Estimates from a network trained on simulations for real and hypothetical materials (not first-principles results).

Compound & Functional & Remark & Work of separation [J/m²] \\
\hline
In(101) on top of β-NaFeO2-structured MgSiN$_{2}$(100) & ML-r2SCAN+rVV10 & this method failed a lab check & 1.3 \\
Ni(111) on top of Ti-terminated 211 MAX-structured Ti$_{2}$GaC(0001) & ML-r2SCAN+rVV10 & this method failed a lab check & 5.4 \\
Mo(110) on top of ruthenium diboride-structured RuB$_{2}$(110) & ML-r2SCAN+rVV10 & this method failed a lab check & 5.0 \\
Zn(0001) on top of ruthenium diboride-structured OsB$_{2}$(110) & ML-r2SCAN+rVV10 & this method failed a lab check & 2.0 \\
Nb(110) on Nb2O5(111) (B-type pentoxide structure) & ML-r2SCAN+rVV10 & this method failed a lab check & 2.7 \\
Ni(111) on top of X1 oxyorthosilicate-structured La$_{2}$SiO$_{5}$($\bar{1}$01) & ML-r2SCAN+rVV10 & this method failed a lab check & 1.2 \\
Ni(111) on top of Ga$_{2}$O$_{3}$(0001) (corundum type) & ML-r2SCAN+rVV10 & this method failed a lab check & 1.5 \\
V(110) on C-ended WC(0001) (tungsten carbide structure) & ML-r2SCAN+rVV10 & this method failed a lab check & 6.6 \\
Cd(0001) on top of monoclinic tungsten trioxide-structured WO$_{3}$($\bar{1}$01) & ML-r2SCAN+rVV10 & this method failed a lab check & 0.6 \\
Y(0001) on top of anti-CdI2-structured Ta$_{2}$C(01$\bar{1}$1) & ML-r2SCAN+rVV10 & this method failed a lab check & 3.1 \\
La(001) on MgCO3(10−14) (calcite structure) & ML-r2SCAN+rVV10 & this method failed a lab check & 0.9 \\
Zr(0001) on top of scheelite-structured CaWO$_{4}$(001) & ML-r2SCAN+rVV10 & this method failed a lab check & 2.3 \\
Ir(111) on top of C-terminated antiperovskite-structured Ti$_{3}$AlC(001) & ML-r2SCAN+rVV10 & this method failed a lab check & 4.9 \\
Cu(001) on top of Ca-terminated orthorhombic perovskite-structured CaTiO$_{3}$(010) & ML-r2SCAN+rVV10 & this method failed a lab check & 1.0 \\
Rh(001) on BeAl2O4(100) (olivine structure) & ML-r2SCAN+rVV10 & this method failed a lab check & 2.0 \\
Na(110) on Y2Si2O7(110) (thortveitite structure) & ML-r2SCAN+rVV10 & this method failed a lab check & 0.5 \\
Be(0001) on NbN(001) (rock salt structure) & ML-r2SCAN+rVV10 & this method failed a lab check & 2.1 \\
Ca(111) on top of caesium chloride-structured RuSi(110) & ML-r2SCAN+rVV10 & this method failed a lab check & 2.4 \\
Ta(110) on top of Hf-terminated orthorhombic perovskite-structured SrHfO$_{3}$(101) & ML-r2SCAN+rVV10 & this method failed a lab check & 2.0 \\
Pd(111) on PtSi(111) (MnP structure) & ML-r2SCAN+rVV10 & this method failed a lab check & 3.6 \\
Al(001) on top of ζ-Fe2N-structured Mo$_{2}$C(110) & ML-r2SCAN+rVV10 & this method failed a lab check & 3.8 \\
Sr(001) on top of molybdite-structured MoO$_{3}$(100) & ML-r2SCAN+rVV10 & this method failed a lab check & 3.2 \\
Au(111) on top of Sn-terminated orthorhombic perovskite-structured CaSnO$_{3}$(010) & ML-r2SCAN+rVV10 & this method failed a lab check & 1.2 \\
Ag(001) on NbN(001) (rock salt structure) & ML-r2SCAN+rVV10 & this method failed a lab check & 1.5 \\